Crystal	Space group	Theory	Remark	Result
amorphous Y55Si45 oxynitride with 39% N	-	an ML model of a learned potential	-	density 4.3 g/cm³
amorphous SiO2/HfO2 gate stack with 75% V–25% Ce oxide dipole layer	-	ML-r²SCAN	a learned potential made the glass; this method failed a lab check; the HfO2 is largely crystalline	threshold shift -0.36 V
InGaP2(112) [zincblende (110)] on a CsGeI3(11-20) substrate, coincidence cell 2	-	ML-r2SCAN+rVV10	this method failed a lab check	work of separation 0.3 J/m²
Tm2V5Co10P10(111) slab	Pnma, No. 62	ML-r²SCAN	-	work function 4.2 eV
Sc2CrGaC	P4/mmm	ML-r²SCAN	-	phonon-limited resistivity at 300 K 42 μΩ cm
BaSe(100) covered by Ag(110)	-	ML-r2SCAN+rVV10 with HSE06 band edges	this method failed a lab check	electron barrier 0.6 eV
C14H15N5S	P-1, No. 2	ML-r2SCAN+rVV10	-	mean electron mass 6 m_e
β-Al1.25In0.25Ga0.5O3/β-Al0.5In0.25Ga1.25O3 on β-Al0.25Ga1.75O3(010)	-	an ML model of a dielectric-dependent hybrid+SOC	this method failed a lab check	electron barrier from the first layer into the second -0.5 eV
InAs0.5625P0.4375/Al0.875Ga0.125As0.0625Sb0.9375 on In0.125Al0.875Sb(001)	-	ML-HSE06+SOC	this method failed a lab check	electron barrier from the first layer into the second 1.2 eV
Ta3P2(0001) slab	R-3m, No. 166	ML-GGA-PBEsol	-	work function 5.1 eV
MgAg/3C-SiC(001) metal-semiconductor junction	-	ML-r2SCAN with HSE06 band edges	this method failed a lab check	electron barrier 0.5 eV
Mg5AlSn2(301) slab	I4/mcm, No. 140	ML-r²SCAN	-	surface energy 0.6 J/m2